Within ML-DFT-r2SCAN, Ti3V3N2ClO21 (space group Imm2, no. 44) is found to have a largest harvesting figure of 1.39 GPa. Within ML-DFT-r2SCAN, HfAlCdCu3Ag2S7 (space group P31c, no. 159) is found to have a largest harvesting figure of 1.37 GPa. Bi6SnO8(PO4)2 (space group C2) was studied in ML-DFT-r2SCAN, where its largest harvesting figure equals 2.47 GPa. K2PtF6 (potassium hexafluoroplatinate(IV)) (space group P321, no. 150) was studied in ML-DFT-r2SCAN, where its largest harvesting figure equals 0.06 GPa. SbS2 (space group P2_1, no. 4) was studied in ML-r2SCAN+rVV10 and r2SCAN, where its largest harvesting figure equals 0.25 GPa. ZnInAlTe3S (space group P1, no. 1) was studied in ML-r2SCAN+rVV10 and r2SCAN, where its largest harvesting figure equals 0.34 GPa. ErCrO4 (space group I4122) was studied in ML-r2SCAN+U and HSE06, where its largest harvesting figure equals 0.28 GPa. NiAu2SiTe3S (space group P1, no. 1) was studied in ML-r2SCAN+rVV10 and r2SCAN, where its largest harvesting figure equals 1.92 GPa.